Estimates, from a fitted model

# ML-estimated Debye temperature Θ_D [K]; ML-estimated bulk modulus [GPa]; ML-estimated average volume per atom [Å³]; ML-estimated formation enthalpy [eV per atom]; ML-estimated thermal conductivity κ [W/(m K)]
CuSe2I | 170 28.3 27.4 -0.19 1.60
AlIn2H10N | 219 9.8 13.52 0.00 1.86
LuMo2Ge2C (space group P4/mmm) | 329 167 15.51 -0.42 12.1
Cs6InSb3 (cesium indium antimonide) | 110 15.7 44.7 -0.58 0.454
SiB2C2 | 1004 186 8.98 -0.14 31.8
Sc6CoO2 (scandium cobalt oxide) | 399 100 16.60 -1.6 4.56
DyCoSn2 | 254 91 21.0 -0.51 13.5
HNbTaTe3 | 202 47.2 21.9 -0.50 1.85
ZrRuSe | 322 153 17.32 -1.0 5.4
LaC2O | 313 93 14.90 -1.6 6.5
ordered In0.75Al0.25Sb | 222 48.9 32.6 -0.18 5.3
Co0.5Cr1.5As (cobalt chromium arsenide) | 361 126 13.35 -0.28 3.75
Ga3Se (gallium selenide) | 254 49.9 21.0 -0.33 18.4
BaNiGa2 | 231 52 22.3 -0.49 12.3
Na0.71Rb0.29S (sodium rubidium sulfide) | 251 22.4 26.3 -1.1 0.95
CeNi0.8Sb0.1Bi1.9 | 187 71 25.9 -0.64 5.4